ML-DFT-r2SCAN predicts that W alloyed with Cl (T = 750 K) has a Gibbs free energy of grain boundary segregation of -2.79 eV.
ML-r2SCAN+rVV10 gives SiO₂-Y₂O₃-B₂O₃ glass (molar ratio 78.8:13.9:7.3) (remark: a learned potential made the glass) a formation energy of -3.11 eV atom⁻¹.
ML-r2SCAN+rVV10 gives amorphous Si64Ca36 oxynitride with 76% N (remark: a learned potential made the glass) a formation energy of -1.71 eV atom⁻¹.
ML-DFT-HSE06 predicts that TlHgSb3S6 (P31c) has an optical dielectric constant of 8.8.
ML-r2SCAN+rVV10 predicts that La₂O₃-Al₂O₃-SiO₂ glass (molar ratio 60:13.9:26.1) (remark: a learned potential made the glass) has a gravimetric density of 5.46 g/cm^3.
ML-DFT-r2SCAN gives Sc₂Sr₃O₅Te (Pbcn) an estimated E_gap of 3.07 eV.
ML-r2SCAN and HSE06 predicts that Na2Pd(SO4)2 (P-1) has a static dielectric constant ε_0 of 4.96.
ML-DFT-r2SCAN gives the (010) facet of Nb₂AlK₇O₁₀ (P2/c) a specific surface energy of 0.46 J/m².
ML-r2SCAN+rVV10 predicts that MoTl₂O₂S₂ (C2/c) has a m_h of 1.00 m_e.
ML-r2SCAN+rVV10 with HSE06 band edges gives 1L-arsenene in contact with AuAl₂(111) (remark: this method failed a lab check) a φ_Bn of 0.64 eV.
ML-DFT-r2SCAN gives ErMg₃Re₂As₃Au₁₅ (R-3m) an intraband plasma frequency of 3.31 eV.
ML-DFT-r2SCAN gives MoZr₃N₆ (C2/m) a modulus of rigidity of 91 GPa.
ML-r2SCAN+rVV10 predicts that Na8Ce4Y3ScS16 (P2/m) has an electron effective mass m* of 1.13 m_e.
an ML model of the study of adsorption in HSE06+D4 (starting from r2SCAN's structures) predicts that the (10-10) facet of CrIn₂Sr₃O₉ (P-3m1) has a ΔE_H* (HSE06+D4) of -2.32 eV.
ML-DFT-r2SCAN predicts that Cr3Ge (I-4) (remark: without LO-TO splitting) has a highest-frequency Γ mode without LO–TO splitting of 288 cm⁻¹.
ML-r2SCAN with HSE06 band edges gives substitutional F on the S site (F(S)) in ordered CdTe₀.₁₂₅S₀.₈₇₅ (Fm-3c) (optimal growth conditions for forming the defect) (remark: further charges may be stable) a defect formation energy with E_F halfway between the VBM and CBM of -0.26 eV.
ML-DFT-r2SCAN gives Rh₂ZnSe₄ (C2/m) a formation energy per atom of -0.48 eV atom⁻¹.
ML-r2SCAN+rVV10 predicts that the FeCl₂ homobilayer (remark: this method failed a lab check) has a work of separation W_sep of 0.207 J/m².
ML-r2SCAN+rVV10 gives Al₀.₄₂Hf₀.₃₉La₀.₁₂P₀.₀₇O₁.₆₄N₀.₀₉ glass (remark: a learned potential made the glass) a Young's modulus of elasticity of 127 GPa.
ML-r2SCAN+D4 predicts that SbTe₂AsSe (R-3m) has an average lattice thermal conductivity κ_L at 300 K without isotope scattering (Boltzmann transport equation, r2SCAN) of 1.41 W/(m K).
ML-DFT-r2SCAN gives the (103) facet of Rh₅ZrY₄ (P4/mmm) a specific surface energy of 1.48 J/m².
ML-HSE06+D3 predicts that TlGeI3 (R3m) has a formation energy per atom of -0.40 eV atom⁻¹.
ML-DFT-r2SCAN gives CaAl5Ga7 (Imm2) an intraband plasma frequency of 6.88 eV.
ML-RPBE predicts that the (311) facet of InPtBa₂ (Amm2) has an E_ad of C using RPBE of 3.19 eV.
ML-DFT-HSE06 gives the (110) facet of Al₂BiS₄ (P4/nnc) (from the bulk band edges) an ionisation energy of 5.96 eV.
ML-DFT-r2SCAN predicts that Mg₅AuCa₃ (P-62m) has an estimated E_gap of 0.00 eV.
ML-RPBE predicts that the (112) surface of Pd5PbNb (P4/mmm) has an E_ad of H using RPBE of -0.44 eV.
ML-DFT-r2SCAN predicts that PaIO₆ (R-3) has an estimated E_gap of 2.81 eV.
ML-DFT-r2SCAN predicts that the (110) facet of Ru₂VY (P4/mmm) has a specific surface energy of 1.64 J/m².
ML-r2SCAN+rVV10 gives 1L-Bi₂Se₃ in contact with CoSi₂(111) a rigid work of separation of 0.40 J/m².
ML-DFT-r2SCAN predicts that Bi3RuNb12O36 (P1) has a m_h of 22.8 m_e.
ML-r2SCAN+rVV10 with HSE06 band edges predicts that monoclinic SrGeO₃(10-1) contacted by cubic RuAl(100) (remark: this method failed a lab check) has a φ_Bn of 1.01 eV.